# Predictions of a model fitted to DFT for known or invented materials (not simulated directly)

GaN (space group P63mc), Pd on Ga's site by ML-r2SCAN with HSE06 band edges (remark: further charges may be stable) => trap level Et − Ev (0/−) 2.0 eV
RbGaH3 (space group C2/m) by ML-DFT (r2SCAN) => predicted band-gap energy 3.7 eV
LiMg6InO8 (space group No. 123) by ML-r2SCAN0 => static dielectric constant ε0 13
Ni3Pt4 (space group No. 71) by ML-DFT (r2SCAN) => heat of formation -0.1 eV/atom
melt-quenched amorphous Sn0.54Zn0.36Ge0.1O1.64 by ML-r2SCAN+rVV10 (remark: a learned potential made the glass) => ρ 6.1 g/cm3
Zr4C3Zn (space group Cmm2) by ML-DFT (r2SCAN) => plasma frequency ωp 3.1 eV
Cs2GeI6 (space group No. 225) by ML-r2SCAN+rVV10 => predicted band-gap energy 0.0 eV
K2Ge3 (space group No. 36) by ML-r2SCAN and r2SCAN+rVV10 => electronic contribution to the dielectric constant 10
melt-quenched amorphous Hf0.39Al0.37Zr0.24OxNy (N/(N+O) = 0.3) by ML-r2SCAN with HSE06's shift (remark: a learned potential made the glass; this method failed a lab check) => predicted Tauc bandgap Eg 3.7 eV
CuBS2 (space group Pna21), interstitial F by an ML model of the study of a defect (r2SCAN+rVV10, against HSE06's band edges) (remark: further charges may be stable) => defect formation energy at mid-gap under the most favorable growth conditions 2.0 eV
melt-quenched amorphous As24Ge24Se52 by ML-r2SCAN with HSE06's shift (remark: a learned potential made the glass; this method failed a lab check) => predicted Tauc bandgap Eg 1.4 eV
Pa5S8 (space group No. 149) by ML-DFT (r2SCAN) => heat of formation -1.9 eV/atom
WAu2 (space group No. 191), (11-26) face by ML-r2SCAN+rVV10 => surface energy γ 2.0 J m⁻²
Pm-3m ScPd3(110) on I-42d ZnCN2(110) by ML-r2SCAN+rVV10 (remark: this method failed a lab check) => W_sep 1.4 J m⁻²
CsRbO2 (space group P-62m) by ML-DFT (r2SCAN) => electronic contribution to the dielectric constant from r2SCAN 2.7
MgBi2O4 (space group No. 221) by ML-r2SCAN+U => electron effective mass 0.4 m_e
Mg3ScN3 (space group No. 46) by ML-r2SCAN+rVV10 => predicted band-gap energy 1.8 eV
ZrTe2 (2L) by ML-r2SCAN+rVV10 (remark: this method failed a lab check) => work of separation W_sep 0.32 J m⁻²
Y3Si/amorphous ZrO2 by ML-DFT (r2SCAN) (remark: a learned potential made the glass) => work of separation W_sep without relaxation 4.4 J m⁻²
K2NaLuH6 (space group Fm-3m) by ML-DFT (r2SCAN) => predicted band-gap energy 3.5 eV
amorphous La73Mg20Al7 oxynitride with 48% N by ML-r2SCAN+rVV10 (remark: a learned potential made the glass) => ρ 5.6 g/cm3
Hf2Cu/Si (001) stack by ML-DFT (r2SCAN) => interface energy E_int -0.2 J m⁻²
Pb2ZrTiS6 (space group I4mm), Pb migration by the interstitial mechanism, charge: 2, path: the easiest by ML-r2SCAN on a learned potential's paths => activation energy for migration 0.3 eV
AgMg2InS4 (space group No. 121) by ML-r2SCAN+rVV10 => Tr(κL)/3 of the isotopically pure material at 300 K (BTE, r2SCAN functional) 3.0 W m⁻¹ K⁻¹
melt-quenched amorphous B0.43N0.25H0.17Si0.15 (2.786 g/cm3) by ML-DFT (r2SCAN) (remark: a learned potential made the glass) => static relative permittivity 12
FeNi (space group No. 123) by ML-DFT-PBEsol => electron-phonon resistivity at 300 K 2.4 μΩ-cm
melt-quenched amorphous Mg0.58La0.42O1.21 by ML-hybrid DFT (HSE06) (remark: a learned potential made the glass) => predicted gap with tail states 4.6 eV
amorphous Mo52Ir26Nb22 by ML-DFT (r2SCAN) (remark: a learned potential made the glass; the modulus is about 15% above a fully relaxed glass's) => E 171 GPa
Er3Zn4Sb4 (space group No. 71) by ML-DFT (r2SCAN) => electron-phonon resistivity at 300 K 53 μΩ-cm
Sc2Fe3SiIrW9 (space group No. 8) by ML-DFT-PBEsol => electron-phonon resistivity at 300 K 94 μΩ-cm
Cmcm TaB(010) on P-6m2 GaSe(0001) by ML-r2SCAN+rVV10 with HSE06 band edges (remark: this method failed a lab check) => electron barrier height 1.0 eV
melt-quenched amorphous Hf0.76Te0.24O2 by ML-r2SCAN+rVV10 (remark: a learned potential made the glass) => E 109 GPa